A fitted model's guesses for known or invented materials

With an ML model of a dielectric-dependent hybrid with spin–orbit coupling, we obtain for the Ba0.5Sr0.5ZrO3–SrZrO3 heterointerface on Y0.5Bi0.5LuO3(001) (remark: this method failed a lab check) a CBM of SrZrO3 relative to Ba0.5Sr0.5ZrO3 of 0.29 eV.
Calculations on the β-AlIn0.25Ga0.75O3–β-Ga2O3 heterointerface on β-Al1.5In0.25Ga0.25O3(001) with an ML model of a dielectric-dependent hybrid with spin–orbit coupling (remark: this method failed a lab check) yield a CBM of β-Ga2O3 relative to β-AlIn0.25Ga0.75O3 of -0.52 eV.
Calculations on the K0.5Ag0.5NbO3–Ba0.5Pb0.5SnO3 heterointerface on Ba0.5Ca0.5Zr0.5Hf0.5O3(001) with an ML model of a dielectric-dependent hybrid with spin–orbit coupling (remark: this method failed a lab check) yield a CBM of Ba0.5Pb0.5SnO3 relative to K0.5Ag0.5NbO3 of 0.01 eV.
Calculations on BaZrO3/KNbO3 on SrZr0.5Hf0.5O3(001) with an ML model of a dielectric-dependent hybrid with spin–orbit coupling (remark: this method failed a lab check) yield a CBM of KNbO3 relative to BaZrO3 of -2.03 eV.
Calculations on the KTaO3–KTa0.5Sb0.5O3 heterointerface on KTaO3(001) with an ML model of a dielectric-dependent hybrid with spin–orbit coupling (remark: this method failed a lab check) yield a CBM of KTa0.5Sb0.5O3 relative to KTaO3 of 0.89 eV.
With an ML model of a dielectric-dependent hybrid with spin–orbit coupling, we obtain for the PbTiO3–LaGaO3 heterointerface on LaAl0.5Y0.5O3(001) (remark: this method failed a lab check) a CBM of LaGaO3 relative to PbTiO3 of 2.07 eV.
With an ML model of a dielectric-dependent hybrid with spin–orbit coupling, we obtain for NaTa0.75Sb0.25O3/PbTiO3 on NdGaO3(001) (remark: this method failed a lab check) a CBM of PbTiO3 relative to NaTa0.75Sb0.25O3 of -0.78 eV.
With an ML model of a dielectric-dependent hybrid with spin–orbit coupling, we obtain for La0.5Y0.5Al0.5Sc0.5O3/NaSbO3 on SrTiO3(001) (remark: this method failed a lab check) a CBM of NaSbO3 relative to La0.5Y0.5Al0.5Sc0.5O3 of -3.96 eV.